Calculated results with some random noise added

- w-aluminum nitride, V(N)–S(N) pair: approximate hybrid DFT (HSE06) (remark: S_N–v_N(+4) may not be converged) transition level above valence band (+4/+3) 0.86 eV
- hafnia (HfO2) (Pca21), In(Hf) defect: approximate hybrid DFT (HSE06) (remark: the host may rearrange around In_Hf(+1)) transition level below conduction band (+1/0) 6.51 eV
- alpha-quartz silica (P3221), H(i)–C(O) pair: approximate hybrid DFT (HSE06) transition level above valence band (+1/0) 1.32 eV
- cuprite copper(I) oxide, Si diffusing interstitially, q = 0: approximate DFT (r2SCAN) (remark: The search reached its limit of time before it had tried every likely hop, so a lower path is likelier than usual; The lowest form's or the saddle's largest moves, in the smaller cell and then in HSE06, add up to over 0.8 Å, so HSE06's value is less sure) migration barrier (in all three dimensions) 2.01 eV
- GaAs (F-43m), Br migration by the interstitial mechanism, zinc-blende, charge +1: approximate DFT (r2SCAN) migration barrier (in all three dimensions) 1.21 eV
- zinc-blende GaP (F-43m), vacancy of Ga next to a vacancy of P: approximate hybrid DFT (HSE06) (remark: the host may rearrange around v_Ga–v_P(-4)) transition level above valence band (-3/-4) 2.17 eV
- wurtzite GaN (P63mc), Al on Ga's site next to interstitial Be: approximate hybrid DFT (HSE06) binding energy (positive if they attract) (Al_Ga(0) + Be_i(+2) → Al_Ga–Be_i(+2)) 0.18 eV
- BN (F-43m), C on N's site next to a vacancy of N: approximate hybrid DFT (HSE06) (remark: C_N–v_N can rearrange into a lower defect) transition level above valence band (0/-1) 4.85 eV
- bixbyite In2O3 (Ia-3), Si on In's site next to a vacancy of O: approximate hybrid DFT (HSE06) binding energy (positive if they attract) (between neutral defects) -0.12 eV
- zinc-blende gallium antimonide, Si(Sb)–Ga(Sb) pair: approximate hybrid DFT (HSE06) binding energy (positive if they attract) (Ga_Sb(-2) + Si_Sb(-1) → Ga_Sb–Si_Sb(-3)) -0.64 eV
- ordered zinc-blende GaInAs2, Ni diffusing interstitially, q = +1, unpaired electrons: 1: approximate DFT (r2SCAN) (remark: The search reached its limit of time before it had tried every likely hop, so a lower path is likelier than usual) migration barrier (within the (0 0 1) plane) 0.29 eV
- monoclinic ZrO2 (P21/c), Y on Zr's site next to Y on Zr's site: approximate hybrid DFT (HSE06) (remark: the host may rearrange around Y_Zr–Y_Zr(+2); the host may rearrange around Y_Zr–Y_Zr(+1)) transition level above valence band (+2/+1) 0.21 eV